Task: estimate the ML-r²SCAN result for the (510) Ta4Ru5Co surface [C2/m].
Answer: adsorption energy of OH by r2SCAN -1.86 eV

Q: What does ML-r²SCAN give for the (20-1) Pt7Cu3 surface [C2/m]?
A: The surface energy is 1.74 J/m².